Estimates from a network trained on simulations for possibly hypothetical materials.

With ML-r2SCAN with HSE06 band edges, we obtain for BeTe(001) covered by WB2 (remark: this method failed a lab check) an n-SBH of 1.73 eV.
With ML-r2SCAN, we obtain for amorphous W70La18Zr12 oxynitride with 54% N (remark: a learned potential made the glass) an ε_s of 21.1.
Calculations on orthorhombic CaLa2BeIn2O8 (No. 55) with ML-r2SCAN yield a bulk modulus B of 141 GPa.
Calculations on LiMgBrCl2 (P21/m) with ML-r2SCAN+rVV10 yield an electron effective mass m* of 0.40 mₑ.
Calculations on the (001) surface of Ta6SnMo2Au9 (Cmcm) with ML-RPBE yield a DFT-RPBE adsorption energy E_ads of H of 0.13 eV.
With ML-r2SCAN, we obtain for monoclinic Ti8S3 (No. 12) a plasma frequency ω_p of 1.85 eV.
Calculations on a (0001)-oriented surface of rhombohedral RuZrN2 (No. 166) with ML-r2SCAN yield an ionization potential of 5.26 eV.
With ML-HSE06, we obtain for K(Li) in orthorhombic K2NaLiS2 (No. 72) (remark: further charges may be stable) an ε(1+/0) − E_v of 0.40 eV.